crystal; symmetry; case; theory; remark; result
TiCr2Au3Se6; C2/m; -; ML-DFT (r2SCAN); -; K_0 65 GPa
ZrIr2 on Si(111); -; -; ML-DFT (r2SCAN); -; interfacial energy per unit area (γ_int) -0.14 J/m^2
LiSc2Al2Co2Rh; R-3m; -; ML-DFT (r2SCAN); -; K_0 106 GPa
Ga3PdSr2; Pmm2; -; ML-DFT (r2SCAN); -; K_0 49.4 GPa
C2/m TaSb2(10-1) on top of P-42m AgIn5Se8(001); -; -; ML-r²SCAN+rVV10; this method failed a lab check; W_sep 0.36 J/m^2
AlLiNa2P2; Ibam; -; ML-r²SCAN+rVV10; -; hole effective mass m_h* 0.94 m0
YRh/β-Ga2O3(100); -; -; ML-r²SCAN with HSE06 band edges; this method failed a lab check; n-SBH 0.07 eV
Au6Sn6Ga5Mg5; C2/m; -; ML-DFT (r2SCAN); -; Drude plasma frequency 4.92 eV
monolayer PdSe2 on TiC(100); -; -; ML-r²SCAN+rVV10; -; unrelaxed work of separation W_sep 0.98 J/m^2
CaZr0.75Ti0.25O3/LaAl0.75In0.25O3, coherently strained to (001)-oriented SrTiO3; -; -; an ML model of a dielectric-dependent hybrid+SOC; this method failed a lab check; CBM of the second layer relative to the first layer 1.44 eV
AgLaSrTe3; P21/m; -; ML-DFT (r2SCAN); -; static relative permittivity 14.7
ML ZrS2 on an Au(111) electrode; -; -; ML-r²SCAN+rVV10; -; unrelaxed work of separation W_sep 0.62 J/m^2
R-3m SrCN2(11-20) on top of F-43m InP(110); -; -; ML-r²SCAN+rVV10; this method failed a lab check; W_sep 0.90 J/m^2
Zr2Te; C2/m; -; ML-DFT (r2SCAN); -; predicted bandgap energy 0.00 eV
P63mc BeO(10-10) on I4/mmm Bi2O2Se(101); -; -; ML-r²SCAN+rVV10; this method failed a lab check; W_sep 0.51 J/m^2
Sc2CrC3; P63/mmc; C and Cr on each other's sites, charge: 0; ML-DFT (r2SCAN); -; swap energy ΔE_swap for two nearby atoms 4.85 eV
CdZn4Se4S; Imm2; Ho on Cd's site; ML-hybrid DFT (HSE06); "further charges may be stable; 4f levels left out"; E(+1/0) - E_VBM 2.29 eV
InRh3Ca2; R-3m; -; ML-r²SCAN, from the Fermi surface; -; average unscreened plasma frequency 3.77 eV
TaTiNbSnF14; P21/c; -; ML-hybrid DFT (HSE06); -; predicted bandgap energy 2.49 eV
BeZnSe2; Pm; Si replacing Be; ML-hybrid DFT (HSE06); further charges may be stable; E(+1/0) - E_VBM 1.72 eV
P3221 SiO2(10-10) on top of P63/mmc Nb2AlC(0001); -; -; ML-r²SCAN+rVV10; this method failed a lab check; W_sep 3.85 J/m^2
Rh(111) in contact with La2SiO5(100) (X1 oxyorthosilicate structure); -; -; ML-r²SCAN+rVV10 with HSE06 band edges; -; n-SBH 3.17 eV
Pd8H7; Fm-3m; -; ML-DFT (r2SCAN); -; K_0 177 GPa
NiMnNa4Ge4; P212121; -; ML-DFT (r2SCAN); -; K_0 38.2 GPa